Estimated by a model fitted to DFT

{"compound": "Fm-3m Al(110) on R-3m CuRhO2(01-12)", "method": "estimated r2SCAN+rVV10", "remark": "this method failed a lab check: work of separation", "W_sep [J m-2]": 2.65}